Li₅MgVNiAs₄ [I222], (011) surface, from the bulk band edges by ML-r²SCAN+rVV10 -> IP 3.42 eV
SrGeOF₄ [Pbcm] by ML-DFT (r2SCAN) -> high-frequency dielectric constant 2.44
Sr₃SnOSe₄ [Pca2₁], point defect V_O by ML-r²SCAN with HSE06 band edges (remark: further charges may be stable) -> (+1/0) CTL above the VBM 0.97 eV
Na₂Ca₃Si₃O₁₀ [C2/c], for T = 300 K by ML-DFT (r2SCAN) -> lattice thermal conductivity κl in the absence of isotopic disorder 2.77 W/(m K)